1. PaAs2(001) (P4/nmm)/KSmS2(10-14) (R-3m), coincidence cell 2: ML-r2SCAN+rVV10 (remark: this method failed a lab check) interfacial work of separation 0.57 J m⁻²
2. YB4(110) (P4/mbm)/PbClF(001) (P4/nmm), coincidence cell 2: ML-r2SCAN+rVV10 (remark: this method failed a lab check) interfacial work of separation 0.99 J m⁻²
3. Au(111) (Fm-3m)/BiTaO4(110) (Pnna): ML-r2SCAN+rVV10 (remark: this method failed a lab check) interfacial work of separation 0.61 J m⁻²
4. InTe(110) (Fm-3m)/Ge(110) (Fd-3m), coincidence cell 2: ML-r2SCAN+rVV10 (remark: this method failed a lab check) interfacial work of separation 1.17 J m⁻²
5. YSF(10-10) (P63/mmc)/MgSe2(100) (Pa-3): ML-r2SCAN+rVV10 (remark: this method failed a lab check) interfacial work of separation 0.58 J m⁻²
6. I4/mmm In(101) on P63/m Ca5P3O12F(0001): ML-r2SCAN+rVV10 (remark: this method failed a lab check) interfacial work of separation 0.40 J m⁻²
7. TaN(100) (Fm-3m)/Sr3Sn2O7(100) (Cmcm), coincidence cell 2: ML-r2SCAN+rVV10 (remark: this method failed a lab check) interfacial work of separation 1.04 J m⁻²
8. Sr2TiO4(001) (I4/mmm)/TeO3(11-20) (R-3c): ML-r2SCAN+rVV10 (remark: this method failed a lab check) interfacial work of separation 1.24 J m⁻²
9. CoSi2(111) (Fm-3m)/HfO2(001) (P42/nmc): ML-r2SCAN+rVV10 (remark: this method failed a lab check) interfacial work of separation 1.36 J m⁻²
10. NiSi(001) (Pnma)/ThO2(111) (Fm-3m): ML-r2SCAN+rVV10 (remark: this method failed a lab check) interfacial work of separation 1.36 J m⁻²
11. InSe(0001) (P63/mmc)/Pd2B(101) (Pnnm): ML-r2SCAN+rVV10 (remark: this method failed a lab check) interfacial work of separation 0.77 J m⁻²
12. CoPt(101) (P4/mmm)/Ta3N5(001) (Cmcm): ML-r2SCAN+rVV10 (remark: this method failed a lab check) interfacial work of separation 2.27 J m⁻²
13. Ti3AlC2(0001) (P63/mmc)/TaB2(0001) (P6/mmm), coincidence cell 3: ML-r2SCAN+rVV10 (remark: this method failed a lab check) interfacial work of separation 6.45 J m⁻²
14. Ni3S2(10-11) (R32)/BN(0001) (P63/mmc), coincidence cell 2: ML-r2SCAN+rVV10 (remark: this method failed a lab check) interfacial work of separation 0.39 J m⁻²
15. CaSnF6(01-12) (R-3)/WS2(0001) (P63/mmc): ML-r2SCAN+rVV10 (remark: this method failed a lab check) interfacial work of separation 0.20 J m⁻²
16. PaAs2(001) (P4/nmm)/In4Se3(010) (Pnnm): ML-r2SCAN+rVV10 (remark: this method failed a lab check) interfacial work of separation 0.39 J m⁻²
17. Mn2Au(001) (I4/mmm)/YAlO3(100) (Pnma): ML-r2SCAN+rVV10 (remark: this method failed a lab check) interfacial work of separation 1.48 J m⁻²
18. BaSe3(001) (P-421m)/Ru(10-10) (P63/mmc), coincidence cell 2: ML-r2SCAN+rVV10 (remark: this method failed a lab check) interfacial work of separation 2.94 J m⁻²
19. BeO(0001)A (P63mc)/Al2O3(0001) (R-3c): ML-r2SCAN+rVV10 (remark: this method failed a lab check) interfacial work of separation 2.58 J m⁻²
20. GaAs(100) (F-43m)/HfS2(0001) (P-3m1): ML-r2SCAN+rVV10 (remark: this method failed a lab check) interfacial work of separation 0.37 J m⁻²
21. Hf2Ge(101) (I4/mcm)/CuGaSe2(101) (I-42d): ML-r2SCAN+rVV10 (remark: this method failed a lab check) interfacial work of separation 2.07 J m⁻²
22. NaBr(100) (Fm-3m)/RbSmS2(10-14) (R-3m): ML-r2SCAN+rVV10 (remark: this method failed a lab check) interfacial work of separation 0.46 J m⁻²
23. Ca2SnO4(101) (Pbam)/Ba2ZrO4(110) (I4/mmm): ML-r2SCAN+rVV10 (remark: this method failed a lab check) interfacial work of separation 1.32 J m⁻²
24. LaSb(100) (Fm-3m)/RuTe2(100) (Pa-3): ML-r2SCAN+rVV10 (remark: this method failed a lab check) interfacial work of separation 0.97 J m⁻²